Crystal	Symmetry	System	Functional	Remark	Result
In$_{0.8125}$Ga$_{0.1875}$As/InAs, strained to GaSb (001)	-	-	ML-HSE06+SOC	this method failed a lab check	barrier height for electrons going from In$_{0.8125}$Ga$_{0.1875}$As to InAs 0.00 eV
Al$_2$Ti$_6$Ta$_3$ZrN$_6$(110) surface	#123	-	ML-r²SCAN	-	electron work function 3.45 eV
SnZrHf$_3$BaO$_{10}$	#11	-	ML-r2SCAN+rVV10, quasi-harmonic to first order	-	r2SCAN-calculated average linear thermal expansivity at room temperature 7.1 ppm/°C
Pd$_3$CoSe$_8$ homobilayer	-	-	ML-r2SCAN+rVV10	this method failed a lab check	W$_{sep}$ 0.533 J m-2
Sr2CeCu2Se5	C2/m	-	ML-r2SCAN+D4	-	bulk modulus 50.5 GPa
Ir$_3$PdY$_2$	#166	-	ML-r²SCAN	-	estimated bandgap energy 0.00 eV
Si$_{0.71875}$Ge$_{0.28125}$/Al$_{0.0625}$Ga$_{0.9375}$As$_{0.75}$P$_{0.25}$, strained to Si (001)	-	-	ML-HSE06+SOC	this method failed a lab check	barrier height for electrons going from Si$_{0.71875}$Ge$_{0.28125}$ to Al$_{0.0625}$Ga$_{0.9375}$As$_{0.75}$P$_{0.25}$ 0.35 eV
Ti$_2$Ba$_3$O$_8$(0001) surface	#166	-	ML-r²SCAN	-	ionization energy 4.10 eV
C5F3ClCuOSe	P21/c	(10-1) surface, from the bulk band edges	ML-r2SCAN+rVV10	-	ionization energy 5.89 eV
PtRaS$_2$	#63	Va$_{\mathrm{Ra}}$ defect, in the growth that favours it most	ML-r2SCAN+rVV10 with HSE06 band edges	further charges may be stable	E$_{form}$ (E$_F$ at midgap) 1.22 eV
Bi$_{13}$H$_{10}$NpF$_2$Sb$_3$	#9	-	ML-r2SCAN+rVV10	-	effective mass of electrons 0.46 mₑ
Sr$_3$KPo$_3$IO$_{12}$	#123	-	ML-r²SCAN	-	total (electronic + ionic) dielectric constant 38.9
Cu$_6$Al$_3$La$_2$Sr$_4$(001) surface	#119	-	ML-r2SCAN+rVV10	-	E$_{surf}$ 0.55 J m-2
amorphous SiO$_2$/HfO$_2$ stack with an oxide layer whose cations are 50% protactinium and 50% titanium at a combined areal density of 3.6×10¹⁴ cm⁻²	-	-	ML-r²SCAN	a learned potential made the glass; this method failed a lab check; the HfO2 is largely crystalline	threshold voltage shift -0.150 V
GaAs$_{0.25}$Sb$_{0.75}$/In$_{0.4375}$Al$_{0.5625}$As$_{0.3125}$Sb$_{0.6875}$, strained to GaAs (001)	-	-	ML-HSE06+SOC	this method failed a lab check	barrier height for electrons going from GaAs$_{0.25}$Sb$_{0.75}$ to In$_{0.4375}$Al$_{0.5625}$As$_{0.3125}$Sb$_{0.6875}$ -0.14 eV
V$_5$Te$_6$	#162	-	ML-r2SCAN+rVV10	-	E$_{form}$ -0.59 eV atom⁻¹